Predictions of a model fitted to DFT (not calculations):

Calculations on CrVSe4Te [#189] with ML-r2SCAN+rVV10 yield an energy of formation of -0.58 eV per atom. With ML-r²SCAN, we obtain for Be2AgBi [#123] an estimated band gap of 0.00 eV. Calculations on a F substitutional on Se in K3NbSe4 [#62] (in the growth regime where the defect forms most readily) with ML-r2SCAN+rVV10 with HSE06 band edges (remark: further charges may be stable) yield a formation energy with Fermi level in mid gap of 0.97 eV. With ML-r2SCAN+rVV10, we obtain for C15H17F2NO [#2] a hole mass of 12.2 m_e. Calculations on CaNaGaF6 [#163] with ML-r²SCAN (remark: without LO-TO splitting) yield a top optical phonon of 547 cm⁻¹. With ML-r2SCAN+rVV10, we obtain for Ta(110) on Si3N4(10−10) (α-silicon nitride structure) (remark: this method failed a lab check) a work of separation of 3.61 J/m². With ML-r2SCAN on a learned potential's paths, we obtain for vacancy-mediated O self-diffusion in BiIr2O7 [#15] (path: the easiest) a migration barrier of 1.27 eV. With ML-r²SCAN, we obtain for dilute-limit Th incorporation in face-centered cubic rhodium a heat of solution from its element of -1.15 eV. Calculations on non-crystalline AlScOxNy (Al:Sc = 57:43, O:N = 50:50) with ML-r2SCAN+rVV10 (remark: a learned potential made the glass) yield a density of 3.39 g/cm³. Calculations on Ba3Ca2La2Ag6Pb6O26 [#2] with ML-r²SCAN yield an energy of formation of -1.61 eV per atom. With ML-r2SCAN+rVV10 with HSE06 band edges, we obtain for In on As's site in CaAs [P-62m] (remark: further charges may be stable) a transition level above valence band (+1/0) of 0.13 eV. Calculations on RbNaZrBr2Cl4 [#163] with ML-HSE06 yield an estimated band gap of 4.55 eV. With an ML model of the study of adsorption in HSE06 (starting from r2SCAN's structures), we obtain for the (113) surface of Ba2Pd4Sn3Sb [P-4m2] an adsorption energy of S by HSE06 of -1.22 eV. With ML-r2SCAN+rVV10, we obtain for Na5InTe3 [Pnma] a mean electron mass of 0.86 electron masses. Calculations on BaTiO3/ScInO3 on LaAl0.5In0.5O3(001) with an ML model of a dielectric-dependent hybrid + spin-orbit coupling (remark: this method failed a lab check) yield an electron barrier from the first layer into the second of 1.48 eV. With ML-r²SCAN, we obtain for Zr2Ru5SnSi2 [#127] a plasma frequency of 1.84 eV. With ML-r²SCAN, we obtain for a (221)-oriented surface of Co10Ru3Rh3 [#65] a work function of 4.95 eV. With ML-r²SCAN, we obtain for Zr4Cr2ReAg [#2] a shear modulus of 44.6 GPa. With ML-r2SCAN, quasi-harmonic to first order, we obtain for CrMnRh6 [#166] a mean linear thermal expansion at 300 K by r2SCAN of 9.5 10⁻⁶/K. With ML-r2SCAN+rVV10, we obtain for BiNb2O7 [#14] a mean electron mass of 1.87 electron masses. With ML-r²SCAN, we obtain for KInSbF8 [Fmm2] an estimated band gap of 0.79 eV. With ML-r²SCAN, we obtain for amorphous Al51Si34Sc9Ti6 oxide (remark: a learned potential made the glass) an estimated gap with tail states of 3.37 eV. Calculations on AuCd [#221] with ML-r²SCAN yield a resistivity at 300 K of 7.8 μΩ cm. With ML-HSE06, we obtain for Li2LuTlF10 [#1] an estimated band gap of 3.73 eV. With ML-r2SCAN+U, we obtain for a (100)-oriented surface of xenotime holmium phosphate a surface energy of 0.85 J/m². Calculations on CdZn2Te3 [Cmc21] with ML-HSE06 yield an electronic permittivity of 7.19. Calculations on a (011)-oriented surface of Bi2TiWO8 [#17] (from the bulk band edges) with ML-r²SCAN yield an ionization potential of 6.51 eV. Calculations on Ca6In6As9P [#176] with ML-r²SCAN yield an electronic permittivity of 10.8. With ML-r2SCAN+rVV10 with HSE06 band edges, we obtain for Bi on Sr's site in Sr3Bi2P4 [C2/c] (in the growth that favours it most) (remark: further charges may be stable) a formation energy with Fermi level in mid gap of 0.93 eV. Calculations on a (110)-oriented surface of Al3O5H [#15] (from the bulk band edges) with ML-HSE06 yield an ionization potential of 8.32 eV. Calculations on a film of amorphous Ga0.9Hf0.1O1.13N0.28 on Si with ML-r2SCAN with hybrid band edges (remark: a learned potential made the glass; this method failed a lab check) yield an electron barrier of -0.38 eV. With ML-r2SCAN+rVV10, we obtain for C8H7Br3O6PbS [P-1] a mean electron mass of 3.9 electron masses.